Approximate values: calculated results with some random noise added.

The approximate HSE06 + SOC number for the valence band offset Ev(InAs) − Ev(In₀.₁₈₇₅Ga₀.₈₁₂₅Sb) of the InAs/In₀.₁₈₇₅Ga₀.₈₁₂₅Sb heterojunction, strained to InAs (001) is -0.84 eV.
The approximate r2SCAN (Ansatz, on a learned potential's structure, mesh ang: 24) data give the mean segregation energy ΔE_seg per point defect for a Σ3(112) grain boundary in Cu with S for its roomy atom, in a 2-fold cell as about -0.30 eV.
The approximate r2SCAN prediction for the pairing energy (> 0 is attractive) for Be_Ga⁻¹ + Be_Ga⁰ -> (Be_Ga-Be_Ga)⁻¹ of a substitutional beryllium impurity at the gallium site paired with a substitutional beryllium impurity at the gallium site in beta-Ga₂O₃ (C2/m) is -0.01 eV.
For a system consisting of a substitutional aluminum impurity at the lanthanum site paired with a substitutional zirconium impurity at the lanthanum site in A-type La₂O₃, the approximate HSE06 metastable donor level (0/+1) below Ec is about -0.14 eV.
As for Cr in Ag at 500 K, the grain boundary segregation energy for the lowest-energy site with approximate r2SCAN comes out at 0.0 eV.
In the case of a MoSe₂/MoS₂ heterobilayer (remark: this method failed a lab check: barrier for holes), the valence band offset Ev(MoS₂) − Ev(MoSe₂) from approximate r2SCAN+rVV10 with HSE06 band edges is about -1.2 eV.
What does approximate r2SCAN (Ansatz, unrelaxed) give for the segregation energy E_seg from the bulk of C for Si in the film (site 7, with 7 Ti and 2 Si as neighbours) at a contact of amorphous Ti0.62Si0.38 on Si, sample 1? about -0.12 eV.
Turning to N on S's site next to interstitial H in 2H-MoS2 (P63/mmc), the approximate HSE06 pairing energy (> 0 is attractive) for neutral pair from neutral constituents amounts to about 3.09 eV.
